Estimates, from a fitted model

For each compound: ML-estimated Debye temperature [K]; ML-estimated volume per atom [Å³/atom]; ML-estimated polycrystalline bulk modulus [GPa]
chromium thiochloride: 296 20.0 20.0
Cs₃I₄Cl: 105 47.0 10.6
Os₀.₉Ir₀.₁: 458 14.00 398
NO₄: 209 13.73 8.4
Ba₀.₀₅Ca₀.₉₅Cu₁.₈₆P₂: 345 16.18 83
Ga₂P₂Pd: 345 17.72 100
Sc2Pb: 262 23.6 69
Ni₂PtS₄: 336 16.00 102
RbLuW₂O₈: 292 13.30 108
YSiSb₂In: 220 27.5 50
BeSnP2: 441 19.68 80
Mg₀.₉₂O₀.₀₈ [P6₃/mmc]: 411 21.0 42.9
Si(FeIn)6: 299 16.71 102
Co₆Mn₆Sn [Fd3̄m]: 410 12.56 154
Lu₅AlS₉: 269 22.2 78
PrNi₂Sn [Fm3̄m]: 243 18.42 94
PC₂: 495 13.02 46.2
TmAl₂Cd₂: 282 21.0 71
BaNi₄Ge₁₂: 322 17.39 97
LuCuSb2: 202 21.9 77
AgBaCo₂: 173 22.2 51
silver(I) disulfate: 237 12.72 44.4